Properties predicted by machine learning for materials that may not exist (not first-principles results):

According to ML-r²SCAN, amorphous PZrTiHfOx (P:Zr:Ti:Hf = 57:22:16:5) (remark: a learned potential made the glass) has an ε_s of 9.7.